Estimated by a model fitted to DFT

[surrogate HSE06] beta-Ga2O3, Ga_i interstitial next to an extra, interstitial gallium atom (remark: shallow levels aren't counted): +2/0 charge-state transition energy above the VBM = 4.02 eV
[ML-HSE06] zinc-blende GaAs, In on Ga's site next to interstitial F: binding energy for all-neutral constituents = 0.01 eV
[ML-estimated HSE06] HfZrO4 (space group Pc), nearest-neighbour pair of the Ge-on-Zr substitution and one H atom in an interstitial position, an ordered alloy: fixed-charge binding energy (q = +1) = 0.41 eV
[ML-estimated HSE06] bulk hexagonal BN, C_B-Sc_B complex: binding energy (positive if they attract) (C_B(0) + Sc_B(-1) → C_B–Sc_B(-1)) = 1.06 eV
[ML-HSE06] tetragonal GeO2, Sc on Ge's site next to interstitial F: binding energy for all-neutral constituents = 1.32 eV
[surrogate HSE06] beta-Si3N4 (space group P63/m), La on Si's site next to interstitial vanadium (V, which isn't a vacancy): pair binding energy for La_Si[1-] + vanadium_i[1+] → (La_Si–vanadium_i)[0] (positive means attraction) = 1.25 eV
[estimated HSE06] wurtzite BeO, Ga_Be substitutional defect and H at an interstitial site side by side (remark: shallow levels aren't counted): charge transition level (0/-2) below the conduction band minimum = 1.46 eV
[surrogate HSE06] In0.5Ga0.5As, with In and Ga in alternate (001) planes (the real alloy is mostly random), Ga monovacancy as a nearest neighbour of Se substituting for As (remark: shallow levels aren't counted): transition level below conduction band (-1/-2) = 0.29 eV
[ML-HSE06] 4H-SiC (space group P63mc), complex of substitutional beryllium on the silicon sublattice and fluorine on the silicon site: binding energy (attraction positive) for Be_Si(-2) + F_Si(-1) → Be_Si–F_Si(-3) = 0.04 eV
[estimated HSE06] Al2O3 (space group R-3c), vacancy-assisted As on Al sites (with V_Al) with charge -3, corundum: migration barrier = 2.48 eV
[estimated r2SCAN] CaF2 (space group Fm-3m), migration of interstitial Ba, fluorite-type, charge +2: activation energy for migration = 2.44 eV
[estimated HSE06] rutile TiO2 (space group P42/mnm), Ga_Ti substitution paired with Te in place of one O atom: binding energy of the complex formed via Ga_Ti(-1) + Te_O(+6) → Ga_Ti–Te_O(+5) = 1 eV
[ML-HSE06] zircon, ZrSiO4, Br interstitial carrying total charge -1: migration barrier = 0.16 eV
[surrogate HSE06] monoclinic HfO2, Fe_Hf substitutional defect next to the W_Hf substitutional defect (remark: shallow levels aren't counted): transition level for -1/-2 relative to the VBM = 4.04 eV
[ML-HSE06] zircon-type HfSiO4, N_O-Ti_Hf complex: equilibrium binding energy at mid-gap = 0.47 eV
[surrogate HSE06] litharge-type SnO, 1NN complex of interstitial Co with a single Ge atom replacing Sn (remark: shallow levels aren't counted): location of ε(+2/+1) above the valence band edge = 0.42 eV
[ML-predicted HSE06] crystalline InGaZnO4, with Ga and Zn ordered in rows, Li on Ga's site next to Si on Ga's site (remark: shallow levels aren't counted): ε(+1/0) − E_V = 0.48 eV
[estimated HSE06] bixbyite Sc2O3, +3 state of Br substituting O and migrating via a O vacancy: migration energy = 1.88 eV
[surrogate HSE06] silicon, N on Si's site next to interstitial Fe: binding energy of the complex formed via N_Si(-1) + Fe_i(0) → N_Si–Fe_i(-1) = 1.14 eV
[ML-predicted HSE06] cubic BAs (space group F-43m), Si substituting for B adjacent to Ag substituting for B (remark: shallow levels aren't counted): thermodynamic charge transition level (+1/0) from the valence band = 0.36 eV
[surrogate HSE06] monoclinic ZrO2, one Be atom in place of a host Zr atom paired with the In_Zr substitutional defect at nearest-neighbour distance: binding energy (positive if they attract) (Be_Zr(-2) + In_Zr(-1) → Be_Zr–In_Zr(-3)) = -0.1 eV
[ML-predicted HSE06] 3C-GaP, Mg_Ga-Re_Ga complex (remark: shallow levels aren't counted): position of the +1/0 level above the VBM = 0.7 eV
[ML-estimated HSE06] diamond-cubic Ge (space group Fd-3m), Au substituting for Ge paired with Sn substituting for Ge at nearest-neighbour distance: binding energy (Fermi level at the conduction band's bottom) = 0.08 eV
[ML-HSE06] zinc-blende SiGe, nearest-neighbor pair of a Zn_Ge substitution and O on the Ge site, an ordered alloy (remark: shallow levels aren't counted): -1/-2 ionization level above the VBM = 0.92 eV